Machine-learning estimates for materials that may not exist.

When amorphous titanium silicon barium bismuth oxide (Ti$_{0.48}$Si$_{0.24}$Ba$_{0.16}$Bi$_{0.12}$O$_{1.78}$) is calculated with ML-r2SCAN+rVV10 (remark: a learned potential made the glass), the Young modulus is 74 GPa.
When amorphous Ge-Nb-Si-Se (25 at.% Nb, 17 at.% Si and 16 at.% Se, balance Ge) is calculated with ML-r2SCAN+rVV10 (remark: a learned potential made the glass), the Young modulus is 89 GPa.
We ran ML-r2SCAN+rVV10 on amorphous La32Ba25Co26Bi17 oxide (remark: a learned potential made the glass) and found that its Young modulus is 49.5 GPa.
We ran ML-r2SCAN+rVV10 on amorphous Sb24P14Te62 (remark: a learned potential made the glass) and found that its Young modulus is 21.2 GPa.
When amorphous Ta-La-Lu-Si (30 at.% La, 23 at.% Lu and 16 at.% Si, balance Ta) is calculated with ML-r²SCAN (remark: a learned potential made the glass; the modulus is about 15% above a fully relaxed glass's), the Young modulus is 61 GPa.
When amorphous Lu-Se (16 at.% Se, balance Lu, density 1.651 g/cm³) is calculated with ML-r2SCAN+rVV10 (remark: a learned potential made the glass), the Young modulus is 51.3 GPa.
We ran ML-r²SCAN on amorphous Co-Al-Ni (12 at.% Al and 9 at.% Ni, balance Co) (remark: a learned potential made the glass; the modulus is about 15% above a fully relaxed glass's) and found that its Young modulus is 152 GPa.
When amorphous phosphorus calcium tantalum oxide (P$_{0.45}$Ca$_{0.35}$Ta$_{0.2}$O$_{1.975}$) is calculated with ML-r2SCAN+rVV10 (remark: a learned potential made the glass), the Young modulus is 61 GPa.
We ran ML-r2SCAN+rVV10 on amorphous hafnium niobium aluminum oxide (Hf$_{0.52}$Nb$_{0.28}$Al$_{0.2}$O$_{2.04}$) (remark: a learned potential made the glass) and found that its Young modulus is 128 GPa.
We ran ML-r2SCAN+rVV10 on amorphous B-Ge-Te (17 at.% Ge and 17 at.% Te, balance B) (remark: a learned potential made the glass) and found that its Young modulus is 98 GPa.
We ran ML-r²SCAN on amorphous Fe73Ag21C6 (remark: a learned potential made the glass; the modulus is about 15% above a fully relaxed glass's) and found that its Young modulus is 103 GPa.
We ran ML-r2SCAN+rVV10 on amorphous hafnium silicon magnesium oxide (Hf$_{0.72}$Si$_{0.15}$Mg$_{0.13}$O$_{1.87}$) (remark: a learned potential made the glass) and found that its Young modulus is 135 GPa.
We ran ML-r2SCAN+rVV10 on amorphous AlGeON (22.8 at.% Al, 17.9 at.% Ge, 37.3 at.% O and 21.9 at.% N) (remark: a learned potential made the glass) and found that its Young modulus is 147 GPa.
When amorphous Ni85Si7P8 is calculated with ML-r²SCAN (remark: a learned potential made the glass; the modulus is about 15% above a fully relaxed glass's), the Young modulus is 123 GPa.
When amorphous Y-Sc-O (cation ratio Y:Sc = 60:40) is calculated with ML-r2SCAN+rVV10 (remark: a learned potential made the glass), the Young modulus is 121 GPa.
We ran ML-r2SCAN+rVV10 on amorphous SiAlON (25.4 at.% Si, 14.3 at.% Al, 36.2 at.% O and 24.1 at.% N) (remark: a learned potential made the glass) and found that its Young modulus is 160 GPa.